Estimates, from a fitted model

# ML-estimated static dielectric constant; ML-estimated Debye temperature [K]
Cs₂Te₃Mo₃O₁₆ | 21 252
Al₀.₉In₀.₁N | 10 820
RbCuF3 | 7.0 303
K₀.₉₇Rb₀.₀₃F | 5.4 323
HoInO₃ | 12 407
BaH12Br2O6 | 6.7 261
ZnGaGeO₄(OH) | 8 437
Mg₂V₂S₇ | 10 306
Nd₂Nb₃In₃O₁₅ | 25 430
Na0.24Ag1.76MoO4 | 10 212
Nd₂LiGa₃O₈ | 15 451
Rb₇Pd₃Br₁₉ | 7.8 130
K₅Tl₃ZnGe₂O₉ | 11 232
BaBrCl | 8 197
Na2Ba3B6O13 | 7.9 336
NdBPbO₄ | 23 315